Estimates, from a fitted model

Columns: ML-estimated linear thermal expansion coefficient [10⁻⁶ K⁻¹]; ML-estimated melting point [kelvin]; ML-estimated total thermal conductivity [W/(m K)]; ML-estimated volume per atom [Å³]; ML-estimated Debye characteristic temperature [kelvins]
Pb(MoO$_4$)$_2$ 10.8 990 2.0 14.61 274
Mg$_3$Ga$_2$C$_3$O$_{12}$ 10.5 1400 4.0 9.51 625
Pt$_{0.6}$Pd$_{0.4}$Se$_2$ 9.7 1100 4.4 20.4 206
Li$_{0.98}$Fe$_{0.24}$Co$_{0.76}$O$_2$ 13.1 1500 5.5 8.32 577
Be$_2$CaCl$_8$K$_2$ 29.5 710 1.0 25.6 235
CsZnF$_3$ 20.6 990 2.0 17.15 272
NaEr(SeO$_4$)$_2$ 15.1 1100 2.5 13.12 355
HfMnF7 7.2 1100 2.3 15.28 283